All values below are estimates from a machine-learned model of what the named method would give, not calculations or measurements. Some random noise has been added.

The relaxed film-substrate work of separation that estimated r2SCAN+rVV10 assigns to TaSi2(0001) (C40 type) coated with Al(001), with S at 0.67 monolayer coverage at the boundary (remark: this method has passed no lab check, and failed one on pairs that react) is about 1.4 J m-2.
Entry for an extra Nb atom between lattice sites placed at the TaV2-on-Si(110) interface (remark: an idealized interface): estimated r²SCAN segregation energy per dopant atom = -2.64 eV.
For the relaxed work of separation of the TiN(001)/V2C(110) (ζ-Fe2N type) boundary decorated with 1.4e15 H atoms per square centimetre (remark: this method has passed no lab check, and failed one on pairs that react), estimated r2SCAN+rVV10 yields 1.46 J m-2.
Estimated r²SCAN | Ni at an interstitial site at the interface of a-PrYO3 on Ge(001) (remark: an idealized interface; a learned potential made the glass) | segregation energy (negative when the best interface site is more stable than a site inside the semiconductor) | -0.8 eV
Density functional theory with estimated r²SCAN puts the impurity-modified work of separation for the Cu(111)-on-La2SiO5(100) (X1 oxyorthosilicate type) interface carrying 2.9 atoms of B per square nanometre (remark: not checked against measurements) at 0.95 J m-2.
Estimated HSE puts the binding energy E_b for neutral defects (isolated defects minus complex) for the vacancy-palladium pair (Va_N–Pd_i) in β-Si3N4 at about 4.93 eV.
The value we adopt for the estimated HSE binding energy (positive if they attract) (between neutral defects) of a nearest-neighbor Ti_Si–Pd_Hf pair in hafnon (HfSiO4) is about 1.1 eV.
This section concerns P on As's site next to S on As's site in zinc-blende GaAs (F-43m), whose binding energy Eb for neutral defects (> 0 is attractive) in estimated HSE is about 0.3 eV.
Within estimated r²SCAN, the interfacial segregation energy (energy at the preferred interface site, taking the semiconductor interior as zero) for a single H interstitial placed at the a-ErLaO3-on-Si(001) interface (remark: an idealized interface; a learned potential made the glass) comes to about -1.69 eV.
For Pd on Si's site next to interstitial Ru in diamond cubic Si (Fd-3m), the association energy (isolated defects minus complex) for neutral pair from neutral constituents at the estimated HSE level of theory is about 2.0 eV.
Density functional theory with estimated HSE puts the pair binding energy (neutral defects, isolated defects minus complex) for B(i)-C(Ge) in zinc-blende GeSi (F-43m, No. 216, ordered arrangement of the alloy atoms) at about 2.56 eV.
In estimated HSE, the binding energy (positive if they attract) (between neutral defects) associated with the (Ca(Si)–H(O)) defect complex in zircon-type ZrSiO4 is 3.0 eV.
The minimum segregation energy (interface minus semiconductor interior, at the most favourable site) obtained with estimated r²SCAN for an interface between Sc and SiGe(001) containing interstitial Na (remark: an idealized interface) is about -1.3 eV.
With exchange and correlation described by estimated r²SCAN, the relaxed separation work for a layer of Cu(001) on a substrate of Pd2Si(11-21) (Fe2P type) with 2.8e14 atoms/cm² of O sandwiched between them (remark: not checked against measurements) is 1.9 J m-2.
Within the estimated r²SCAN approximation, the segregation energy (best interface site versus semiconductor bulk, negative values favour pile-up) for interstitial Zn at the interface of Fe3Si (D03) on Si(111) (remark: an idealized interface) takes the value about -2.8 eV.
The binding energy (positive if they attract) (between neutral defects) obtained with estimated HSE for a substitutional Ca impurity at the Ga site complexed with a substitutional Si impurity at the Sb site in zinc blende GaSb is 0.3 eV.
